{"formula": "(01-12) VIn3F6 surface", "sg": "R-3, no. 148", "case": "from the bulk band edges", "xc": "ML-r2SCAN+U", "ionisation energy [eV]": 4.70}
{"formula": "Na5AuSe12", "sg": "P21", "case": "(012) surface, from the bulk band edges", "xc": "ML-HSE06", "ionisation energy [eV]": 5.44}
{"formula": "Ba2BiTaO6", "sg": "R-3", "case": "(11-20) surface, from the bulk band edges", "xc": "ML-r²SCAN", "ionisation energy [eV]": 5.14}
{"formula": "YAlO3", "sg": "Pnma", "case": "(010) surface, from the bulk band edges", "xc": "ML-r²SCAN", "ionisation energy [eV]": 5.92}
{"formula": "BiCuS2", "sg": "Pnma", "case": "(001) surface, from the bulk band edges", "xc": "ML-HSE06", "ionisation energy [eV]": 5.89}
{"formula": "(100) monazite-type strontium selenate surface", "case": "from the bulk band edges", "xc": "ML-HSE06", "ionisation energy [eV]": 8.17}
{"formula": "(10-1) Sm2BaTe2Se2 surface", "sg": "P2/m, no. 10", "case": "from the bulk band edges", "xc": "ML-HSE06", "remark": "4f levels left out", "ionisation energy [eV]": 5.15}
{"formula": "(001) RhPd2LaS4O5 surface", "sg": "P1, no. 1", "case": "from the bulk band edges", "xc": "ML-HSE06", "ionisation energy [eV]": 6.37}
{"formula": "C18H24CuN2O16S2", "sg": "P-1", "case": "(1-11) surface, from the bulk band edges", "xc": "ML-HSE06", "ionisation energy [eV]": 7.08}
{"formula": "(010) IrCe6Br10 surface", "sg": "P-1, no. 2", "case": "from the bulk band edges", "xc": "ML-HSE06", "ionisation energy [eV]": 4.29}
{"formula": "(10-11) MnLi12O7 surface", "sg": "R-3m, no. 166", "case": "from the bulk band edges", "xc": "ML-r2SCAN+U", "ionisation energy [eV]": 3.00}
{"formula": "(010) VBaOF4 surface", "sg": "Fdd2, no. 43", "case": "from the bulk band edges", "xc": "ML-r2SCAN+U", "ionisation energy [eV]": 5.88}
{"formula": "(10-10) NbTaZnO6 surface", "sg": "P-31c, no. 163", "case": "from the bulk band edges", "xc": "ML-HSE06", "ionisation energy [eV]": 8.08}
{"formula": "(100) V2NbTiO9Cl surface", "sg": "P4/n, no. 85", "case": "from the bulk band edges", "xc": "ML-r2SCAN+U", "ionisation energy [eV]": 8.55}
{"formula": "(120) In2AgLiS4 surface", "sg": "I-4, no. 82", "case": "from the bulk band edges", "xc": "ML-HSE06", "ionisation energy [eV]": 6.70}
{"formula": "(122) Al2GaCuO5 surface", "sg": "Pmn21, no. 31", "case": "from the bulk band edges", "xc": "ML-HSE06", "ionisation energy [eV]": 6.10}
{"formula": "NdScS3O9", "sg": "P63/m", "case": "(10-11) surface, from the bulk band edges", "xc": "ML-r²SCAN", "remark": "4f levels left out", "ionisation energy [eV]": 6.97}
{"formula": "Sr2GeN2", "sg": "P21/c", "case": "(010) surface, from the bulk band edges", "xc": "ML-r2SCAN+rVV10", "ionisation energy [eV]": 2.66}
{"formula": "(110) ZnAlAgSiTe4 surface", "sg": "I-4, no. 82", "case": "from the bulk band edges", "xc": "ML-HSE06", "ionisation energy [eV]": 5.31}
{"formula": "(210) CdCs4Te3 surface", "sg": "P213, no. 198", "case": "from the bulk band edges", "xc": "ML-r2SCAN+rVV10", "ionisation energy [eV]": 3.58}
{"formula": "Na2Cd3Cl8", "sg": "R-3m", "case": "(0001) surface, from the bulk band edges", "xc": "ML-HSE06", "ionisation energy [eV]": 7.32}
{"formula": "(11-3) MoWGaO6 surface", "sg": "Pc, no. 7", "case": "from the bulk band edges", "xc": "ML-r2SCAN+U+rVV10", "ionisation energy [eV]": 6.36}
{"formula": "AgGaTeSe", "sg": "Cc", "case": "(100) surface, from the bulk band edges", "xc": "ML-HSE06", "ionisation energy [eV]": 5.56}
{"formula": "(201) PuTl2Cl5 surface", "sg": "Pnma, no. 62", "case": "from the bulk band edges", "xc": "ML-r2SCAN+rVV10", "ionisation energy [eV]": 5.22}
{"formula": "Sc2Si2O7 (scandium disilicate)", "sg": "P21/c, no. 14", "case": "(001) facet, from the bulk band edges", "xc": "ML-HSE06", "ionisation energy [eV]": 9.25}
{"formula": "(210) AuYF6 surface", "sg": "P4212, no. 90", "case": "from the bulk band edges", "xc": "ML-HSE06", "ionisation energy [eV]": 10.42}
{"formula": "Ni2HfO4", "sg": "P2/c", "case": "(10-1) surface, from the bulk band edges", "xc": "ML-HSE06", "ionisation energy [eV]": 6.44}
{"formula": "(01-18) CuK2Rb3As2 surface", "sg": "R-3m, no. 166", "case": "from the bulk band edges", "xc": "ML-r2SCAN+rVV10", "ionisation energy [eV]": 1.93}
{"formula": "(100) BaCuPO4Cl surface", "sg": "P212121, no. 19", "case": "from the bulk band edges", "xc": "ML-HSE06", "ionisation energy [eV]": 7.69}
{"formula": "(001) ZrSr3O5 surface", "sg": "P-1, no. 2", "case": "from the bulk band edges", "xc": "ML-r²SCAN", "ionisation energy [eV]": 4.08}
{"formula": "(102) Rh3Rb2S4 surface", "sg": "Fmmm, no. 69", "case": "from the bulk band edges", "xc": "ML-r²SCAN", "ionisation energy [eV]": 4.15}
{"formula": "(010) C11H11BrO2S surface", "sg": "Cc, no. 9", "case": "from the bulk band edges", "xc": "ML-r²SCAN", "ionisation energy [eV]": 5.63}